Formula & Symmetry & Method & Polaron effective mass mp* (holes) [mₑ] \\
\hline
Ba2YTaO6 & I4/m, No. 87 & ML-r²SCAN & 8.5 \\
Li9NTe3 & Pm-3m, No. 221 & ML-r²SCAN & 1.50 \\
Sc2VTe4 & C2/m & ML-r²SCAN & 0.78 \\
SrBi2O4 & R-3m, No. 166 & ML-r2SCAN+rVV10 and r2SCAN & 5.5 \\
Mg4CoNbO8 & Cmmm, No. 65 & ML-r2SCAN+U & 8.7 \\
Al3Ga3Bi2N8 & P-1 & ML-r²SCAN & 2.12 \\
BaCuNpSe3 & P2_1/m, No. 11 & ML-r2SCAN+rVV10 and r2SCAN & 1.79 \\
CaBe3In4Te4P4 & Cc, No. 9 & ML-r2SCAN+rVV10 and r2SCAN & 0.47 \\